ML-HSE06 + SOC gives the In0.625Al0.125Ga0.25As/In0.75Al0.25P interface, pseudomorphic on Al0.0625Ga0.9375As0.3125Sb0.6875(001) (remark: this method failed a lab check) an electron barrier from In0.625Al0.125Ga0.25As into In0.75Al0.25P of 0.58 eV.
ML-r²SCAN with HSE06 band edges predicts that Er2Pt/ZnO(000-1) (remark: this method failed a lab check; 4f levels left out) has a barrier height ΦBn of -0.17 eV.
ML-DFT-r2SCAN predicts that a (110)-oriented surface of CaO4Rb2Si (space group #29) (from the bulk band edges) has an IP of 4.08 eV.
ML-DFT-r2SCAN predicts that Al2Ca12N14Si3 (space group #11) (remark: without LO-TO splitting) has a highest Γ-point phonon frequency of 885 1/cm.
an ML model of the study of a defect (r²SCAN, against HSE06's band edges) gives cobalt in an interstitial position in NiSi64 (space group #166) (remark: further charges may be stable) a defect formation energy E_f (EF at midgap, most favorable chemical potentials) of 2.38 eV.
ML-r²SCAN on a learned potential's paths gives C_i migration in C11H13N5O6 (space group #2) (ion charge: 2, path: the easiest) a migration barrier of 0.82 eV.
ML-DFT-HSE06 predicts that Cl3LiRb2 (space group #63) has an ion-clamped dielectric constant of 2.38.
ML-HSE06 + SOC predicts that the Zn0.375Cd0.625Se/In0.1875Al0.75Ga0.0625As0.625Sb0.375 interface, pseudomorphic on In0.375Al0.625As(001) (remark: this method failed a lab check) has an electron barrier from Zn0.375Cd0.625Se into In0.1875Al0.75Ga0.0625As0.625Sb0.375 of 0.93 eV.
ML-r²SCAN+rVV10 gives 87.6TiO2–12.4Bi2O3 glass (mol%) (remark: a learned potential made the glass) a Young modulus of 102 GPa.
ML-DFT-r2SCAN predicts that a (10-3)-oriented surface of N13Zr12 (space group #2) has a surface energy of 1.56 J m⁻².
ML-r²SCAN on a learned potential's paths gives Ca_i migration in Ca4IrO6 (space group #167) (path: the easiest) a migration barrier of 0.60 eV.
ML-RPBE gives the (010) surface of Nd7VO4Te8 (space group Pbam) a ΔE_ads(CO) at the RPBE level of -0.39 eV.
ML-HSE06 + SOC predicts that the In0.25Ga0.75As0.6875Sb0.3125/InP interface, pseudomorphic on GaSb(001) (remark: this method failed a lab check) has an electron barrier from In0.25Ga0.75As0.6875Sb0.3125 into InP of 0.24 eV.
ML-DFT-r2SCAN gives Na9Ho8F33 (space group P21/c) (remark: without LO-TO splitting) a highest Γ-point phonon frequency of 506 1/cm.
ML-r²SCAN+U and HSE06 gives CoTiF6 (space group R-3) an ion-clamped dielectric constant of 2.45.
ML-DFT-r2SCAN predicts that H6InPbRh (space group #216) has a me* of 0.39 mₑ.
ML-r²SCAN+rVV10 gives a (221)-oriented surface of BaInPt2 (space group #65) a surface energy of 0.96 J m⁻².
ML-r²SCAN+rVV10 gives AsNSnTi (space group #166) a ΔHf of -0.79 eV per atom.
ML-r²SCAN+rVV10 with HSE06 band edges gives R-3m NaLuS2(0001) on C2/m As2Te3(001) a hole barrier from NaLuS2 into As2Te3 of -0.14 eV.
ML-DFT-r2SCAN predicts that LaPd3/SiGe(110) has an interfacial energy γ of -0.09 J m⁻².
ML-DFT-r2SCAN gives Mg3Ti5 (space group #193) a ρ(300 K) of 114 micro-ohm cm.
ML-r²SCAN+rVV10 gives a neutral vacant tin site in In2K2O6Sn (space group #12) (μ_Sn at the Sn-rich limit) a formation enthalpy of 10.31 eV.
ML-r²SCAN+U gives KMgNiO12Pb2V3 (space group #9) a shear modulus of 36.8 GPa.
ML-DFT-r2SCAN gives a (112)-oriented surface of Cr3Mn5Os10Zr2 (space group #139) a surface energy of 2.80 J m⁻².
ML-r²SCAN+rVV10 with HSE06 band edges gives cubic MgO(100) contacted by hexagonal Cr2AlC(10-10) (remark: this method failed a lab check) a barrier height ΦBn of 3.12 eV.
ML-RPBE predicts that a (100)-oriented surface of Nb3Pt (space group #223) has a ΔE_ads(CO) at the RPBE level of -2.17 eV.
ML-DFT-r2SCAN predicts that BrF2K (space group #166) has a me* of 1.01 mₑ.
ML-DFT-r2SCAN predicts that Lu2MoO14Se4 (space group #2) has a me* of 7.5 mₑ.
ML-DFT-r2SCAN gives Cs4CuO8Rb2Si2 (space group #136) an estimated bandgap energy of 1.53 eV.
ML-DFT-HSE06 gives a platinum substitutional on lanthanum in AlLa2O6Sc (space group #14) (remark: further charges may be stable) a donor level (0/+) above Ev of 1.88 eV.
ML-DFT-HSE06 gives Cu2KSb (space group #193) an estimated bandgap energy of 0.00 eV.
ML-r²SCAN+rVV10 predicts that Ag2Co4F21Ge3 (space group #47) has a B0 of 63 GPa.